Properties predicted by machine learning for possibly hypothetical materials

trigonal silver chromium titanium sulfide Ag2Cr2TiS6 (P-31m) by ML-r2SCAN shifted to the HSE06 gap -> optical anisotropy Δn (589 nm) 0.57
triclinic C32H22CuN8O4Se4 (P1) by ML-r2SCAN+rVV10 shifted to the HSE06 gap -> optical anisotropy Δn (589 nm) 0.73